Approximate values from a learned model for real and hypothetical materials:

amorphous In80W13Y7 oxide
functional: ML-r2SCAN with HSE06's shift
remark: a learned potential made the glass; this method failed a lab check
estimated Tauc gap: 3.04 eV

amorphous La93Fe7 oxynitride with 46% N
functional: ML-r2SCAN with HSE06's shift
remark: a learned potential made the glass; this method failed a lab check
estimated Tauc gap: 2.71 eV

amorphous Zr-Si-O-N (cation ratio Zr:Si = 60:40, N/(N+O) = 0.22)
functional: ML-r2SCAN with HSE06's shift
remark: a learned potential made the glass; this method failed a lab check
estimated Tauc gap: 3.97 eV

amorphous Al0.53P0.47Ox
functional: ML-r2SCAN with HSE06's shift
remark: a learned potential made the glass; this method failed a lab check
estimated Tauc gap: 6.99 eV

amorphous Zr0.71Y0.29Ox
functional: ML-r2SCAN with HSE06's shift
remark: a learned potential made the glass; this method failed a lab check
estimated Tauc gap: 5.16 eV

amorphous Si0.6Ca0.27Al0.13Ox
functional: ML-r2SCAN with HSE06's shift
remark: a learned potential made the glass; this method failed a lab check
estimated Tauc gap: 6.62 eV

amorphous AlMgHfOx (Al:Mg:Hf = 76:16:8)
functional: ML-r2SCAN with HSE06's shift
remark: a learned potential made the glass; this method failed a lab check
estimated Tauc gap: 5.69 eV

amorphous TeYOx (Te:Y = 76:24)
functional: ML-r2SCAN with HSE06's shift
remark: a learned potential made the glass; this method failed a lab check
estimated Tauc gap: 3.71 eV